ML-DFT (r2SCAN) predicts that the γ′-AlPt3 (100) surface has an E_surf of 2.12 J/m2.
ML-DFT (r2SCAN) gives ZrV2Mn3 [P4/mmm] an E_form of -0.13 eV/atom.
ML-DFT (r2SCAN) gives Hf4TlInPd6 [Cmmm] a modulus of rigidity (G) of 37.4 GPa.
ML-hybrid DFT (HSE06) gives a-Ge0.42Se0.41Sb0.17 (remark: a learned potential made the glass) an estimated E_g excluding tail states of 1.52 eV.
ML-r2SCAN+rVV10 with HSE06 band edges gives monolayer ZrS3 on Pb(111) (remark: this method failed a lab check) a Φ_Bn of 0.06 eV.
ML-r2SCANh gives Mg5Nb2O10 [Cmc21] a high-frequency dielectric constant of 3.59.
ML-r2SCAN+rVV10 with HSE06 band edges predicts that a trigonal HfSe2(0001)/monoclinic Li3TaO4(001) heterostructure has a valence band offset E_v(HfSe2) − E_v(Li3TaO4) of 1.77 eV.
ML-hybrid DFT (HSE06) gives K3SbH8C7S7 [P-31c] an estimated bandgap of 2.94 eV.
ML-r2SCAN+rVV10 predicts that a-Te0.49Ge0.29Si0.22 (remark: a learned potential made the glass) has an E_form of 0.07 eV/atom.
ML-r2SCAN+rVV10 predicts that the CaMg4S5 (10-17) surface [R-3m] has an E_surf of 0.72 J/m2.
ML-DFT (r2SCAN) predicts that Ta2Mo4Si3C3 [I-4m2] has an estimated bandgap of 0.00 eV.
ML-r2SCAN with HSE06 band edges predicts that Nb_Hf in Y2Hf2O5Se2 [I4/mmm] (remark: further charges may be stable) has a transition level ε(+/0) measured from the VBM of 1.47 eV.
ML-DFT (r2SCAN) gives amorphous Hf77Al12Ag11 oxide (remark: a learned potential made the glass) an ε(0) of 18.2.
ML-DFT (r2SCAN) gives Ca3Er6ZrSe14 [R-3m] a valence-band hole effective mass of 0.80 m_0.
an ML model of a dielectric-dependent hybrid with spin–orbit coupling predicts that the junction between KNbO3 and LaAl0.25Sc0.75O3 (substrate: KNbO3(001)) (remark: this method failed a lab check) has a valence band offset E_v(KNbO3) − E_v(LaAl0.25Sc0.75O3) of 0.07 eV.
ML-r2SCAN, from the Fermi surface gives Hf4Hg5Al [P4/mmm] an average Drude plasma frequency of 4.41 eV.
ML-r2SCAN+rVV10 with HSE06 band edges gives Vac_Se in K2GaAlSe4 [I-4] (in the growth that favours it most) (remark: further charges may be stable) a formation energy for E_F in the middle of the band gap of 1.70 eV.
ML-r2SCAN+rVV10 predicts that the (10-10) surface of Cs6SnSe4 [P63mc] has an ionization energy of 2.11 eV.
ML-r2SCAN+rVV10 gives a VS2 contact to ML ZrS2 an unrelaxed work of separation W_sep of 0.25 J/m2.
ML-r2SCAN+U on a learned potential's paths gives Mn vacancy hopping in CuMn2WO6 [P1] (ion charge: 2, path: the easiest) an activation barrier for hopping of 1.00 eV.
ML-r2SCAN with HSE06's shift gives amorphous Ge49Ga9Se42 (remark: a learned potential made the glass; this method failed a lab check) an estimated optical band gap E_g from the Tauc plot of 0.69 eV.
ML-DFT (r2SCAN) gives OsPtAg [R-3m] a plasma frequency of 6.17 eV.
ML-r2SCAN+rVV10 gives Zn12Sn5Ge7N24 [I4/mmm] a modulus of rigidity (G) of 94 GPa.
ML-r2SCAN with HSE06 band edges gives a Zr3Cu4Si2 contact to diamond(001) (remark: this method failed a lab check) a Φ_Bn of 3.91 eV.